Within ML-r2SCAN+rVV10, triclinic C$_{18}$H$_{20}$Sn$_{4}$O$_{4}$ (P1) is found to have an estimated volume deformation potential of the minimum direct band gap of 1.5 eV.
orthorhombic ScAu$_{2}$Ga$_{3}$ (Immm) was studied in ML-r²SCAN, where its luminous transmittance T$_{lum}$ for a 10 nm thin film equals 15 %.
Within ML-HSE06 with spin–orbit coupling, the interface of Zn$_{0.5}$Cd$_{0.5}$Se with Hg$_{0.625}$Cd$_{0.3125}$Mg$_{0.0625}$S, strained to InP (001) is found to have an estimated band gap E$_{g}$ of Zn$_{0.5}$Cd$_{0.5}$Se of 1.8 eV.
Within ML-r²SCAN, trigonal Fe$_{7}$BeAl$_{4}$ (P$\bar{3}$m1) is found to have an electronic DOS g(E$_{F}$) of 0.57 per eV per atom.
orthorhombic YNbSi$_{2}$GeMo$_{2}$ (Fdd2) was studied in ML-r²SCAN, where its solar absorptance α$_{s}$ (opaque) equals 46 %.
Within ML-r2SCAN shifted to the HSE06 gap with spin–orbit coupling, CsLi3U4Mo2O20 (P-1) is found to have a birefringence Δn at long wavelengths of 0.04.
Within ML-r²SCAN, YIrCuSb2 (I-4m2) is found to have a position of the lowest plasmon resonance of 16 eV.
trigonal Rb$_{6}$LaYP$_{4}$O$_{16}$ (P$\bar{3}$m1) was studied in ML-r²SCAN, where its atomic volume equals 17 A^3/atom.
monoclinic Sc$_{2}$Cr$_{4}$FeCoCu$_{4}$ (Pc) was studied in ML-r²SCAN, where its small-sphere absorption in water over the 400–700 nm range equals 13 μm²/μm³.
Within ML-r2SCAN+rVV10, the cubic CdSe(100)/antifluorite Rh$_{2}$P(100) interface is found to have a shortest nearest-neighbour distance across the interface of 2.5 angstrom.
Within ML-r²SCAN, Sc2AgGa9 (P4/mmm) is found to have a D(E$_{F}$) of 0.35 per eV per atom.
tetragonal CaY$_{4}$Mn$_{6}$Ga$_{2}$Si$_{12}$ (P4/mbm) was studied in ML-r²SCAN, where its reflectance at a wavelength of 550 nm equals 49 %.
Within ML-r2SCAN+U, tetragonal Mg$_{30}$NbScO$_{32}$ (P4/mmm) is found to have an estimated band gap with SOC of 1.1 eV.
Within ML-r2SCAN+U, tetragonal NiCu$_{3}$O$_{4}$ (P4/mmm) is found to have an estimated min. direct gap of 1.2 eV.
Within ML-r²SCAN, tetragonal HfAsP (P4/nmm) is found to have an electronic density of states N(E$_{F}$) with SO coupling of 0.32 per eV per atom.
monoclinic La$_{3}$PtZn (C2/m) was studied in ML-r²SCAN, where its reflectance at a wavelength of 450 nm equals 55 %.
the tetragonal CuAlS$_{2}$(103)/tetragonal PbTiO$_{3}$(100) interface was studied in ML-r2SCAN+rVV10, where its shortest nearest-neighbour distance across the interface equals 1.8 angstrom.
Within ML-HSE06 with spin–orbit coupling, Hg0.5Zn0.5S0.625Te0.375/Hg0.4375Zn0.5625Te on InP(001) is found to have an estimated band gap E$_{g}$ of Hg$_{0.5}$Zn$_{0.5}$S$_{0.625}$Te$_{0.375}$ of 0.9 eV.
Within ML-r²SCAN, orthorhombic Sr$_{2}$CrO$_{3}$ (Immm) is found to have an infrared intensity sum of 4179 km/mol.
Within ML-r²SCAN, monoclinic La$_{6}$RuPdNi$_{2}$ (C2/m) is found to have an Im ε$_{inter}$ at ħω = 5 eV of 5.7.
monoclinic S$_{2}$Mo$_{2}$Si$_{2}$C (C2/m) was studied in ML-r²SCAN, where its minimum Drude plasma frequency over polarization directions equals 1.0 eV.
Within ML-r2SCAN shifted to the HSE06 gap, K2PaMoO6 (I4/mmm) is found to have a real part of the refractive index for E ∥ c at 589 nm of 2.3.
Within ML-r²SCAN, orthorhombic In$_{2}$IrCr$_{3}$ (Cmmm) is found to have a stiffness matrix element C$_{33}$ of 157 GPa.
Within ML-HSE, hexagonal ordered Ba$_{0.25}$Sr$_{0.75}$Mn$_{2}$AgO$_{5}$ (P6$_{3}$/mmc) is found to have an estimated min. direct gap of 2.2 eV.
orthorhombic Y$_{2}$O$_{3}$Zn$_{5}$ (Pnma) was studied in ML-r²SCAN, where its lowest plasma frequency ω$_{p}$ equals 1.1 eV.
Within ML-r2SCAN+rVV10 with HSE06 band edges, Pb replacing Tl ($\mathrm{Pb_{Tl}}$) in monoclinic Tl$_{3}$AlSe$_{3}$ (P2$_{1}$/m) (at the defect's most favorable μ limit) (remark: further charges may be stable) is found to have a formation energy in the +1 charge state with the Fermi level at the valence band maximum of -0.3 eV.
the interface of In$_{0.6875}$Al$_{0.3125}$As with In$_{0.375}$Al$_{0.625}$As, strained to In$_{0.375}$Al$_{0.625}$As (001) was studied in ML-HSE06 with spin–orbit coupling, where its estimated band gap E$_{g}$ of In$_{0.375}$Al$_{0.625}$As equals 1.7 eV.
monoclinic BaSr$_{4}$Au$_{2}$ (P2$_{1}$/m) was studied in ML-r²SCAN, where its Im ε$_{inter}$ at ħω = 0.75 eV equals 37.
triclinic SrSbAs$_{4}$ (P$\bar{1}$) was studied in ML-r2SCAN+rVV10 and r2SCAN, where its hole Fröhlich coupling constant equals 0.5.
Within ML-r²SCAN, tetragonal CaScAu$_{2}$ (P4/mmm) is found to have an Im ε$_{inter}$ at ħω = 0.75 eV of 27.
Within ML-r²SCAN, orthorhombic Al$_{6}$ZnCo$_{5}$Cu$_{6}$ (Cmmm) is found to have a mass density of 7.0 g/cc.
orthorhombic Sr$_{3}$Au$_{4}$In$_{4}$ (Pmmn) was studied in ML-r²SCAN, where its speed of longitudinal sound waves equals 3.1 km/s.